Properties predicted by machine learning for materials that may not exist (not simulated directly):

ruthenium (0001)/1L platinum ditelluride contact
functional: ML-r2SCAN+rVV10 with HSE06 band edges
remark: this method failed a lab check
n-type barrier height: 1.03 eV

tungsten (111)/1L indium monoselenide contact
functional: ML-r2SCAN+rVV10 with HSE06 band edges
remark: this method failed a lab check
n-type barrier height: 1.03 eV

bismuth (01-12)/1L gallium telluride contact
functional: ML-r2SCAN+rVV10 with HSE06 band edges
remark: this method failed a lab check
n-type barrier height: 0.59 eV

HfSiS/1L tungsten diselenide contact
functional: ML-r2SCAN+rVV10 with HSE06 band edges
remark: this method failed a lab check
n-type barrier height: 1.27 eV

titanium ditelluride/1L zirconium disulfide contact
functional: ML-r2SCAN+rVV10 with HSE06 band edges
remark: this method failed a lab check
n-type barrier height: 0.28 eV

dicalcium nitride/1L hafnium diselenide contact
functional: ML-r2SCAN+rVV10 with HSE06 band edges
remark: this method failed a lab check
n-type barrier height: 0.07 eV

monolayer GaS on Ir(100)
functional: ML-r2SCAN+rVV10 with HSE06 band edges
remark: this method failed a lab check
n-type barrier height: 1.04 eV

monolayer MoSe2 on Nb2CS2
functional: ML-r2SCAN+rVV10 with HSE06 band edges
remark: this method failed a lab check
n-type barrier height: 1.64 eV

Ta2Se/1L gallium selenide contact
functional: ML-r2SCAN+rVV10 with HSE06 band edges
remark: this method failed a lab check
n-type barrier height: 0.50 eV

niobium diselenide/1L antimony telluride contact
functional: ML-r2SCAN+rVV10 with HSE06 band edges
remark: this method failed a lab check
n-type barrier height: 0.55 eV

rhodium ditelluride/1L tin monoxide contact
functional: ML-r2SCAN+rVV10 with HSE06 band edges
remark: this method failed a lab check
n-type barrier height: 2.22 eV

lead (110)/1L gallium telluride contact
functional: ML-r2SCAN+rVV10 with HSE06 band edges
remark: this method failed a lab check
n-type barrier height: 0.43 eV